Machine-learning estimates, not calculations

Within surrogate r²SCAN+rVV10, a cubic BAs(111)B/hexagonal MoS$_2$(0001) stack is found to have an interface separation energy of 0.3 J m-2.
Within surrogate r²SCAN+rVV10, B$_2$O$_3$(01$\bar{1}$1) covered by Ce(111) (remark: this method failed a lab check: a work of adhesion's change between two substrates) is found to have a work of interfacial separation per unit area of 1 J m-2.
Within surrogate r²SCAN+rVV10, a trigonal SrZn$_2$P$_2$(0001)/4H-CdBr$_2$(0001) stack is found to have an interface separation energy of 0.4 J m-2.
Within surrogate r²SCAN+rVV10, a tetragonal TiGa$_3$(112)/monoclinic AlGa$_3$N$_4$(010) [wurtzite (11-20)] stack (remark: this method failed a lab check: work of separation) is found to have an interface separation energy of 2.3 J m-2.
a cubic FeNi$_3$(111)/tetragonal Ta$_2$Si(112) stack was studied in surrogate r²SCAN+rVV10, where its interface separation energy equals 4.6 J m-2.
Within surrogate r²SCAN+rVV10, a cubic TiC(100)/tetragonal BiOI(001) stack (remark: this method failed a lab check: work of separation) is found to have an interface separation energy of 0.3 J m-2.
Within surrogate r²SCAN+rVV10, a monoclinic TaSe$_3$(10$\bar{1}$)/cubic LaPb$_3$(111) stack is found to have an interface separation energy of 0.5 J m-2.
Within surrogate r²SCAN+rVV10, P6/mmm YCu5(11-21) on Im-3m W(110) is found to have an interface separation energy of 3.8 J m-2.
Within surrogate r²SCAN+rVV10, Pb(111) on Si-ended V3Si(111) (A15 structure) (remark: this method has passed no lab check, and failed one on pairs that react) is found to have a work of interfacial separation per unit area of 1.9 J m-2.
Within surrogate r²SCAN+rVV10, I4/m Zr5Te4(110) on Fm-3m PtSn2(110) is found to have an interface separation energy of 1.1 J m-2.
Within surrogate r²SCAN+rVV10, a hexagonal Y$_5$Ge$_3$(10$\bar{1}$0)/antifluorite Na$_2$Te(110) stack (remark: this method failed a lab check: work of separation) is found to have an interface separation energy of 1 J m-2.
Within surrogate r²SCAN+rVV10, a fcc Th(111)/rhombohedral RbNdS$_2$(0001) stack (remark: this method failed a lab check: work of separation) is found to have an interface separation energy of 0.2 J m-2.
a β′-TaRu(101)/hexagonal SrPd$_5$(10$\bar{1}$0) stack was studied in surrogate r²SCAN+rVV10, where its interface separation energy equals 4.4 J m-2.
Within surrogate r²SCAN+rVV10, a B2 HoRh(110)/cubic Mo$_3$Ga(110) stack is found to have an interface separation energy of 3.9 J m-2.
rutile-type TiO$_2$(110) covered by Ag(001) was studied in surrogate r²SCAN+rVV10 (remark: this method failed a lab check: a work of adhesion's change between two substrates), where its work of interfacial separation per unit area equals 1.1 J m-2.
Within surrogate r²SCAN+rVV10, a rhombohedral KLuS$_2$(10$\bar{1}$4)/rhombohedral NaInSe$_2$(10$\bar{1}$4) stack is found to have an interface separation energy of 0.9 J m-2.